trigonal Y5InSe4 (#162) | ML-HSE06 | predicted band-gap energy: 0.00 eV
K3BiSe3 (P213) | ML-HSE06 | predicted band-gap energy: 2.88 eV
monoclinic Ba2Zn3SnP2O11 (#5) | ML-HSE06 | predicted band-gap energy: 4.31 eV
triclinic CuSi3Se5 (#1) | ML-HSE06 | predicted band-gap energy: 2.14 eV
cubic BaPt6P2 (#205) | ML-HSE06 | predicted band-gap energy: 0.00 eV
monoclinic Li12Mg3Hf2Zr7N18 (#8) | ML-HSE06 | predicted band-gap energy: 2.70 eV
rhombohedral RbTl2UBr6 (#146) | ML-HSE06 | predicted band-gap energy: 3.00 eV
Li3TlNbO3F3 (R3c) | ML-DD-r2SCANH with spin-orbit coupling | predicted band-gap energy: 5.98 eV
monoclinic Zr2TiRh4Zn4 (#6) | ML-HSE06 | predicted band-gap energy: 0.00 eV
monoclinic TaCrP4 (#8) | ML-HSE06 | predicted band-gap energy: 0.00 eV
monoclinic La2Cu2O2TeS (#15) | ML-HSE06 | predicted band-gap energy: 2.19 eV
rhombohedral Hg5SeS4 (#160) | ML-HSE06 | predicted band-gap energy: 0.00 eV
orthorhombic Na3PO4 (trisodium phosphate) (#47) | ML-HSE06 | predicted band-gap energy: 5.84 eV
Ti2InGaRuO4 (P63/mmc) | ML-HSE06 | predicted band-gap energy: 0.00 eV
monoclinic K2PtIn2O6 (#12) | ML-HSE06 | predicted band-gap energy: 3.75 eV
orthorhombic Ba8Ac7Te7As5I8 (#59) | ML-HSE06 | predicted band-gap energy: 1.40 eV